## Li2ZnOsO6 (lithium zinc osmium oxide) (space group P-1)
ML-r2SCAN+rVV10 results
effective mass of holes: 2.79 m₀

## C14H8I2Ge2 (space group P21212)
ML-r2SCAN+rVV10 results
electron effective mass: 2.9 m₀

## ZnCs2GeTe4 (space group C2)
ML-r²SCAN results
electronic part of the relative permittivity at the r²SCAN level: 5.52

## ScSe/AlSb(001) metal-semiconductor junction
ML-r²SCAN results
energy per unit interface area: 0.14 J m⁻²

## Cu4Si5S8(1 1 0) (space group I-4)
ML-r²SCAN results
ionisation energy: 5.47 eV

## amorphous Se93Al7 oxynitride with 5% N
ML-r2SCAN+rVV10 results
remark: a learned potential made the glass
ΔE_f: -1.14 eV per atom

## Zr in the Ag matrix (T = 400 K)
ML-r²SCAN results
ΔG_seg (bulk → GB): -0.19 eV

## ZrMo2Se4 (zirconium molybdenum selenide) (space group P-1), (1 0 0)-oriented surface
ML-RPBE results
E_ads of H2O (RPBE): -0.62 eV

## β-Al0.5In0.25Ga1.25O3/β-Al0.75Ga1.25O3 on β-AlGaO3(001)
an ML model of a dielectric-dependent hybrid + SOC results
remark: this method failed a lab check
VBM of β-Al0.5In0.25Ga1.25O3 relative to β-Al0.75Ga1.25O3: 0.18 eV

## amorphous Zn64Ga31Hf5 oxide
ML-r2SCAN+rVV10 results
remark: a learned potential made the glass
dens.: 5.71 g/cm^3

## Al4Zn9Sb4Se9 (space group I-4)
ML-r²SCAN results
electron effective mass: 0.149 m₀

## BaBi2Se4 (barium bismuth selenide) (space group Pnma), (0 1 1)-oriented surface
ML-r²SCAN results
surface energy: 0.38 J m⁻²